Estimated by a model fitted to DFT

ML-estimated r2SCAN+rVV10 predicts that P-3m1 Co2AlSi2(0001) on P42/mnm FeF2(001) (remark: this method failed a lab check: work of separation) has a work of separation of 1.39 J/m².
ML-estimated r2SCAN+rVV10 predicts that an orthorhombic InBr(110)/cubic SrF2(110) junction has a work of separation of 0.4 J/m².
ML-estimated r2SCAN+rVV10 predicts that a body-centered tetragonal In(101)/hexagonal Re(0001) junction has a work of separation of 2.88 J/m².
ML-estimated r2SCAN+rVV10 gives a cubic Fe4N(111)/TiO2(101) (P42/mnm) junction (remark: this method failed a lab check: work of separation) a work of separation of 2.64 J/m².
ML-estimated r2SCAN+rVV10 gives an antiperovskite Ti3AlC(100)/β-ThCl4(001) junction (remark: this method failed a lab check: work of separation) a work of separation of 1 J/m².
ML-estimated r2SCAN+rVV10 gives P4/mbm V3B2(201) on Pa-3 CuS2(110) a work of separation of 3.7 J/m².
ML-estimated r2SCAN+rVV10 predicts that a tetragonal MnPd(101)/rhombohedral KYS2(0001) junction (remark: this method failed a lab check: work of separation) has a work of separation of 0.39 J/m².
ML-estimated r2SCAN+rVV10 predicts that an AlB2-type ThNi2(0001)/CsCl-type NdHg(111) junction has a work of separation of 3.01 J/m².